Surrogate-model predictions

Crystal & Space group & System & Method & Migration barrier [eV] \\
\hline
ZnTe & F-43m & H migration by the interstitial mechanism, zinc-blende, charge -1 & ML-predicted HSE06 & 0.88 \\
monoclinic zirconia & - & Sn$_\text{i}$ migration, q=+2 & ML-estimated r2SCAN & 2.47 \\